{"formula": "Hf6Si4Pb5O10", "sg": "P4/mmm, No. 123", "xc": "ML-DFT-r2SCAN", "ΔE_f [eV/atom]": -2.15}
{"formula": "MgBr2(0001) (P-3m1) covered by Ta2Se3(10-1) (P2_1/m), coincidence cell 2", "xc": "ML-r2SCAN+rVV10 with HSE06 band edges", "remark": "this method failed a lab check", "Schottky barrier Φ_n [eV]": 2.09}
{"formula": "Rh5IrPd2", "sg": "Pbam, No. 55", "xc": "ML-DFT-r2SCAN", "bare plasma frequency ω_pl [eV]": 6.09}
{"formula": "Ir", "sg": "Fm-3m", "case": "dilute Al solute", "xc": "ML-DFT-r2SCAN", "solution enthalpy referenced to the pure solute element [eV]": -1.69}
{"formula": "C9H11N3O2S", "sg": "P-1, No. 2", "xc": "ML-r2SCAN+rVV10", "m_h [m₀]": 8.6}
{"formula": "Sr8P5Cl", "sg": "P1, No. 1", "xc": "ML-DFT-r2SCAN", "r2SCAN high-frequency relative permittivity": 6.54}
{"formula": "amorphous Hf0.6Ga0.4O1.8 on InSb", "xc": "ML-r2SCAN with hybrid band edges", "remark": "a learned potential made the glass; this method failed a lab check", "CBO (Hf0.6Ga0.4O1.8 relative to InSb) [eV]": 2.71}
{"formula": "NbVMo2B4", "sg": "Amm2", "xc": "ML-DFT-r2SCAN", "modulus of rigidity (G) [GPa]": 214}
{"formula": "amorphous hafnium silicon oxynitride (Hf0.88Si0.12O1.66N0.226)", "xc": "ML-r2SCAN+rVV10", "remark": "a learned potential made the glass", "ΔE_f [eV/atom]": -3.37}
{"formula": "ScAl7Sb8", "sg": "P-4m2", "case": "(114) surface", "xc": "ML-DFT-r2SCAN", "ionisation energy [eV]": 5.10}
{"formula": "MnGa2Ag4Sb4S13", "sg": "R3m, No. 160", "xc": "ML-DFT-HSE06", "predicted VBM–CBM gap [eV]": 1.24}
{"formula": "hafnium dioxide", "sg": "P2_1/c, No. 14", "case": "missing O atom (VO)", "xc": "ML-DFT-HSE06", "remark": "further charges may be stable", "(-1/0) acceptor level above the valence band [eV]": 5.47}
{"formula": "F-43m CdTe(100) on P3121 GaPO4(0001), fit 2", "xc": "ML-r2SCAN+rVV10 with HSE06 band edges", "VBO (CdTe relative to GaPO4) [eV]": 3.09}
{"formula": "amorphous Mg0.63Al0.19Ba0.18O1.1", "xc": "ML-r2SCAN with HSE06's shift", "remark": "a learned potential made the glass; this method failed a lab check", "predicted E_Tauc [eV]": 4.59}
{"formula": "Ca8As2Te5", "sg": "R-3m, No. 166", "xc": "ML-r2SCANh", "ΔE_f [eV/atom]": -1.76}
{"formula": "DyBi2O4Cl", "sg": "P4/mmm, No. 123", "xc": "ML-DFT-r2SCAN", "m_h [m₀]": 1.08}
{"formula": "GaAs0.8125P0.1875/In0.625Ga0.375As heterostructure on a (001) Zn0.3125Mg0.6875S substrate", "xc": "ML-HSE06 with spin–orbit coupling", "remark": "this method failed a lab check", "VBO (GaAs0.8125P0.1875 relative to In0.625Ga0.375As) [eV]": -0.35}
{"formula": "Sc4N3(101) surface", "sg": "C2/m, No. 12", "xc": "ML-DFT-r2SCAN", "surface energy γ [J/m²]": 1.43}
{"formula": "scandium oxyfluoride(0001) surface", "sg": "R-3m, No. 166", "xc": "ML-DFT-r2SCAN", "E_ads of CO (r2SCAN) [eV]": -0.08}
{"formula": "Li2Mg2GaAlN4", "sg": "P21", "xc": "ML-r2SCAN+rVV10", "directionally averaged lattice thermal conductivity κ_l at 300 K for a monoisotopic composition (Peierls–Boltzmann equation, r2SCAN) [W m-1 K-1]": 19.5}
{"formula": "titanium(IV) sulfide", "sg": "P-3m1, No. 164", "case": "substitutional Ta impurity at the Ti site (TaTi), in the growth that favours it most", "xc": "ML-r2SCAN+rVV10 with HSE06 band edges", "remark": "further charges may be stable", "defect formation enthalpy with the Fermi energy at midgap [eV]": -0.01}
{"formula": "AlN", "sg": "P63mc", "case": "N vacancy, in the growth that favours it most", "xc": "ML-r2SCAN with HSE06 band edges", "remark": "further charges may be stable", "defect formation enthalpy with the Fermi energy at midgap [eV]": 1.70}
{"formula": "Mn4In3Mo8Se2N4", "sg": "P-3m1", "xc": "ML-DFT-r2SCAN", "bulk modulus K [GPa]": 110}
{"formula": "HfNi2Ge2", "sg": "I4/mmm, No. 139", "xc": "ML-DFT-r2SCAN", "remark": "without LO-TO splitting", "top zone-centre optical mode [cm^-1]": 308}